Surrogate-model predictions

At the surrogate HSE06 level, a Mo–N defect pair (Mo_Ga–N_i) in beta-gallium(III) oxide [No. 12] shows a complex binding energy (neutral pair from neutral constituents, positive = bound) of 1.42 eV. According to ML-predicted HSE06, interstitial Cu next to interstitial O in zinc-blende GaAs [F-43m] has a complex binding energy (Cu_i^{+} + O_i^{0} -> (Cu_i-O_i)^{+}, positive = bound) of 0.25 eV. According to ML-estimated HSE06, a C–Cr defect pair (C_i–Cr_i) in aluminum nitride (AlN) (remark: shallow levels aren't counted) has a triple donor level (3+/2+) above E_v of 0.62 eV. At the ML-HSE06 level, a Zn–vacancy defect pair (Zn_Ti–Vac_Ti) in antiferrodistortive STO shows a complex binding energy (Zn_Ti^{2-} + Vac_Ti^{0} -> (Zn_Ti-Vac_Ti)^{2-}, positive = bound) of 0.21 eV. At the estimated HSE06 level, a B–Zr defect pair (B_Zr–Zr_Hf) in HZO (HfZrO4) [No. 7] (compositionally ordered alloy) shows a complex binding energy (B_Zr^{+} + Zr_Hf^{0} -> (B_Zr-Zr_Hf)^{+}, positive = bound) of 0.29 eV. At the surrogate HSE06 level, a Be–Mg defect pair (Be_Mo–Mg_Mo) in 2H-molybdenum disulphide (remark: shallow levels aren't counted) shows a triple acceptor level (2-/3-) above E_v of 1.03 eV. At the ML-HSE06 level, a Sr–Ta defect pair (Sr_Al–Ta_Al) in sapphire (aluminum oxide) (remark: shallow levels aren't counted) shows a donor level (+/0) above E_v of 5.2 eV. According to surrogate HSE06, a Nb–Cu defect pair (Nb_Si–Cu_i) in α-quartz silica (remark: shallow levels aren't counted) has a donor level (+/0) above E_v of 4.39 eV. At the surrogate HSE06 level, a Ga–Cl defect pair (Ga_Si–Cl_i) in 4H-silicon carbide shows a complex binding energy (Fermi level at the valence band maximum, positive = bound) of 0.61 eV. According to estimated HSE06, a W–Y defect pair (W_Zr–Y_Zr) in monoclinic zirconium dioxide [No. 14] (remark: shallow levels aren't counted) has a double acceptor level (-/2-) above E_v of 5.01 eV. At the ML-HSE06 level, Ga on Ge's site next to Li on Ge's site in rutile GeO2 [P42/mnm] (remark: shallow levels aren't counted) shows a triple acceptor level (2-/3-) above E_v of 1.84 eV. According to ML-predicted HSE06, Sr on Hf's site next to interstitial Mn in monoclinic HfO2 [P21/c] (remark: shallow levels aren't counted) has a donor level (+/0) above E_v of 2.51 eV. At the ML-HSE06 level, a substitutional Ag dopant complexed with an interstitial vanadium atom in silicon (Si) shows a complex binding energy (Ag_Si^{0} + vanadium_i^{+} -> (Ag_Si-vanadium_i)^{+}, positive = bound) of 1.37 eV. According to estimated r²SCAN, the Bi–vacancy pair moving on the Pt sublattice in platinum (Pt) has a migration barrier of 1.67 eV. At the ML-HSE06 level, a C–Co defect pair (C_O–Co_i) in bixbyite indium(III) oxide [No. 206] shows a complex binding energy (C_O^{4+} + Co_i^{2+} -> (C_O-Co_i)^{6+}, positive = bound) of -2.39 eV. At the ML-HSE06 level, a Sc–F defect pair (Sc_C–F_i) in diamond (carbon) shows a complex binding energy (Sc_C^{+} + F_i^{-} + h⁺ -> (Sc_C-F_i)^{+}, positive = bound) of 3.3 eV.